# Output of a DFT surrogate for known or invented materials (not simulated directly)

compound; symmetry; method; remark; result
germanium-tellurium-sulfur glass (4 at.% Ge, 53 at.% Te and 43 at.% S); -; ML-r2SCAN+rVV10; a learned potential made the glass; Young's modulus 16.9 GPa
Au2 O1 Sr4; No. 3; ML-r²SCAN; -; bulk modulus B0 37.8 GPa